Estimates, from a fitted model

For comparison, CuInSe0.22S1.78 has an ML-estimated forbidden gap of 1.07 eV.

Here, Sn$_{0.5}$Ge$_{0.5}$Se has an ML-estimated fundamental band gap of 0.99 electron volts.